Crystal	Space group	System	Method	Remark	Result
BaCaAg2	Amm2	-	ML-r²SCAN	-	E_form -0.25 eV per atom
(Ca,P)Ox-inserted amorphous SiO2/HfO2 (inserted cations: 75% Ca, 25% P)	-	-	ML-r²SCAN	a learned potential made the glass; this method failed a lab check; the HfO2 is largely crystalline	Vth change -0.708 V
Rh2HfSi	Cmcm	(131) surface plane	ML-r²SCAN	-	surface formation energy 2.05 J/m^2
Ce4Cu10Ni5Ir5	C2/m	(100) surface	ML-r²SCAN	-	WF 3.79 eV
PbZr0.25Ti0.75O3/K0.5Ag0.5NbO3, pseudomorphic on PrScO3(001)	-	-	an ML model of a dielectric-dependent hybrid with spin–orbit coupling	this method failed a lab check	barrier height for holes going from PbZr0.25Ti0.75O3 to K0.5Ag0.5NbO3 0.53 eV
CsReO4	P213	-	ML-PBE0	without LO-TO splitting	highest Γ-point phonon frequency 1022 cm-1
orthorhombic SiS2 (010)/hexagonal ZnO (11-20), coincidence cell 2	-	-	ML-r²SCAN+rVV10	this method failed a lab check	work of separation 0.36 J/m^2
rhombohedral perovskite-type LaAlO3 (10−10)/Ta (110) interface	-	-	ML-r²SCAN+rVV10	this method failed a lab check	work of separation 1.84 J/m^2
CuHfO3	P21	-	ML-r²SCAN	-	electronic part of the relative permittivity (εel) 5.52
crystalline Zr3Nb on amorphous HfO2	-	-	ML-r²SCAN	a learned potential made the glass	ideal work of separation with unrelaxed surfaces 3.83 J/m^2
Na2Ba3PaS6	C2/m	-	ML-r²SCAN+rVV10	-	predicted band gap 0.64 eV
Gd(NO3)(OH)2	P21	(100) surface plane, from the bulk band edges	ML-HSE06	-	valence band maximum below the vacuum level 8.67 eV
Pd3Cu5Au4	P4/mmm	(112) surface plane	ML-r²SCAN	-	ΔE_ads(CH3) at the r²SCAN level 0.69 eV
SnCo2	Cmcm	(100) surface plane	ML-r²SCAN	-	WF 4.45 eV
HfNi3Zn9	C2/m	(40-1) surface plane	ML-r²SCAN	-	surface formation energy 1.56 J/m^2
La2PbSe	I41/amd	-	ML-r²SCAN+rVV10	-	free-carrier plasma frequency 1.63 eV
Hf3Ag3YSb2	P-62m	(11-21) surface plane	an ML model of the study of adsorption in HSE06 (starting from r²SCAN's structures)	-	HSE06 adsorption energy of OH -2.35 eV
Pd2B/α-Ga2O3 (0001) Schottky junction	-	-	ML-r²SCAN	-	interface energy 1.00 J/m^2
Zn2CdTe3	Cc	Cd on Te's site	ML-DD-RSH-CAM	further charges may be stable	(-/0) CTL above the VBM 1.86 eV
Ti2VIn3Rh3	R3m	-	ML-r²SCAN	-	B0 143 GPa
P-3m1 NiTe2(0001) on F-43m AlAs(110)	-	-	ML-r²SCAN+rVV10 with HSE06 band edges	this method failed a lab check	n-type barrier height 0.98 eV
Mg16Cd2Se7S11	I41/amd	-	ML-r²SCAN	-	elastic shear modulus 48.9 GPa
GaNi2	Fd-3m	(110) surface plane	ML-r²SCAN	-	surface formation energy 1.84 J/m^2
Fe2Pd5Au5	C2/m	(131) surface	ML-r²SCAN	-	surface formation energy 1.27 J/m^2